Estimates from a network trained on simulations for materials that may not exist

ML-r2SCAN+rVV10 and PBEsol+U run on SrLa2MnTe5 [I4/mcm] finished: static k value = 25.4
ML-r2SCAN meta-GGA run on Ti10V8GaN17 [Amm2] finished: ΔHf = -1.57 eV atom⁻¹
ML-r2SCAN meta-GGA run on YRhSb2 [P4/nmm], (111) surface finished: work function φ = 4.19 eV
ML-r2SCAN meta-GGA run on La2Co2SnC(0 1 3) slab [Immm] finished: ΔE_ads(NH3) at the r²SCAN level = -1.00 eV
ML-r2SCAN with hybrid band edges run on a-Ca0.9Hf0.1O1.1–GaN interface (remark: a learned potential made the glass; this method failed a lab check) finished: conduction band offset of Ca0.9Hf0.1O1.1 with respect to GaN = 1.15 eV
ML-r2SCAN meta-GGA run on Ga2Si2O7 [C222_1] finished: directionally averaged lattice thermal conductivity κl at room temperature for a monoisotopic composition (Peierls–Boltzmann equation, r2SCAN) = 11.2 W m⁻¹ K⁻¹
ML-r2SCAN with HSE06 band edges run on ordered CdSn0.5Si0.5P2 [I-4], In_Cd defect (remark: further charges may be stable) finished: (+1/0) donor level above the valence band = 1.91 eV
ML-r2SCAN meta-GGA run on MnS [P2_13], paired Mn-on-S and S-on-Mn antisites, charge: 0 finished: E_f (close antisite pair) = 7.88 eV